Rb3Ac2AuS4 (0001) [R-3m, rhombohedral] (from the bulk band edges) was studied in ML-r2SCAN+rVV10, where its valence band maximum below the vacuum level equals 2.66 eV.

Sr3Th2S7 (01-11) [P3, trigonal] (from the bulk band edges) was studied in ML-r2SCAN+rVV10, where its valence band maximum below the vacuum level equals 5.48 eV.

CaCuF4 (110) [Cmc21, orthorhombic] (from the bulk band edges) was studied in ML-HSE06, where its valence band maximum below the vacuum level equals 7.85 eV.

Within ML-r2SCAN+rVV10, CsCuSiS3 (010) [C2/c, monoclinic] (from the bulk band edges) is found to have a valence band maximum below the vacuum level of 4.12 eV.

Na4OBr2 (001) [I4/mmm, tetragonal] (from the bulk band edges) was studied in ML-HSE06, where its valence band maximum below the vacuum level equals 5.22 eV.

The (100) surface of Zn3Sb2Se6 [I-43m] (from the bulk band edges) was studied in ML-r2SCAN, where its valence band maximum below the vacuum level equals 5.93 eV.

Within ML-r2SCAN, Ba2Sn3O8 (100) [C2/m, monoclinic] (from the bulk band edges) is found to have a valence band maximum below the vacuum level of 3.09 eV.

Within ML-HSE06, SeVO3Cl (101) [Pnma, orthorhombic] (from the bulk band edges) is found to have a valence band maximum below the vacuum level of 8.25 eV.

KSmGeSe4 (101) [P21, monoclinic] (from the bulk band edges) was studied in ML-HSE06 (remark: 4f levels left out), where its valence band maximum below the vacuum level equals 5.55 eV.

Be2PoTe (112) [P-4m2, tetragonal] (from the bulk band edges) was studied in ML-r2SCAN, where its valence band maximum below the vacuum level equals 5.05 eV.

The (101) surface of C10H4O4Sn [P-1] (from the bulk band edges) was studied in ML-HSE06, where its valence band maximum below the vacuum level equals 6.48 eV.

Within ML-r2SCAN, the (110) surface of Zr2O3Te [Pcca] (from the bulk band edges) is found to have a valence band maximum below the vacuum level of 5.04 eV.

Within ML-r2SCAN, BaZnGeS4 (001) [I222, orthorhombic] (from the bulk band edges) is found to have a valence band maximum below the vacuum level of 4.86 eV.

Rb2AgMnO4 (010) [P21/m, monoclinic] (from the bulk band edges) was studied in ML-HSE06, where its valence band maximum below the vacuum level equals 5.65 eV.

Within ML-r2SCAN, La16Ir15AsO48 (-111) [P1, triclinic] (from the bulk band edges) is found to have a valence band maximum below the vacuum level of 4.34 eV.

The (001) surface of BaCaGe [Pnma] (from the bulk band edges) was studied in ML-HSE06, where its valence band maximum below the vacuum level equals 2.24 eV.